Surrogate-model predictions

[ML-estimated HSE06] diamond cubic Si (Fd-3m), Ag substituting for Si next to a F atom at an interstitial site (remark: shallow levels aren't counted): transition level above valence band (0/-1) = 0.84 eV